{"formula": "orthorhombic MgF2", "sg": "Pmmn", "xc": "ML-HSE06", "high-frequency relative permittivity": 1.90}
{"formula": "monoclinic LiBaAlP2", "sg": "C2/m", "xc": "ML-HSE06, on the structure from r²SCAN", "HSE06 electronic dielectric constant": 7.18}
{"formula": "tetragonal BaO3", "sg": "P-421m", "xc": "ML-r²SCAN", "high-frequency relative permittivity": 3.27}
{"formula": "monoclinic SnV2F12", "sg": "C2", "xc": "ML-HSE06", "high-frequency relative permittivity": 2.53}
{"formula": "monoclinic TcP2O7", "sg": "P21", "xc": "ML-r²SCAN and HSE06", "high-frequency relative permittivity": 3.07}
{"formula": "monoclinic C10H4Ba2O9", "sg": "C2/c", "xc": "ML-HSE06", "high-frequency relative permittivity": 2.91}
{"formula": "orthorhombic Mg2SnSiN4", "sg": "Pmn21", "xc": "ML-HSE06", "high-frequency relative permittivity": 4.60}
{"formula": "TiOF", "sg": "Pmmn", "xc": "ML-r²SCAN+U+rVV10 and HSE06", "high-frequency relative permittivity": 3.48}
{"formula": "cubic Cu2Ni2OF6", "sg": "Fd-3m", "xc": "ML-r²SCAN", "high-frequency relative permittivity": 3.34}
{"formula": "rhombohedral ordered CaTe0.25S0.75", "sg": "R-3m", "xc": "ML-r²SCAN and r²SCAN+rVV10", "high-frequency relative permittivity": 5.03}
{"formula": "monoclinic RbMg6(BF4)F12", "sg": "P21/m", "xc": "ML-r²SCAN", "high-frequency relative permittivity": 1.86}
{"formula": "hexagonal SrAs", "sg": "P-62m", "xc": "ML-HSE06", "high-frequency relative permittivity": 7.16}
{"formula": "trigonal GaSCl", "sg": "P3m1", "xc": "ML-r²SCAN", "ion-clamped dielectric constant (r²SCAN)": 4.04}
{"formula": "monoclinic CeYI3", "sg": "C2/m", "xc": "ML-r²SCAN", "ion-clamped dielectric constant (r²SCAN)": 8.6}
{"formula": "cubic ordered ZnSe0.0625S0.9375", "sg": "Im-3m", "xc": "ML-r²SCAN", "ion-clamped dielectric constant (r²SCAN)": 7.96}
{"formula": "La2Al4TeIr2O18", "sg": "Pmn21", "xc": "ML-r²SCAN", "high-frequency relative permittivity": 5.88}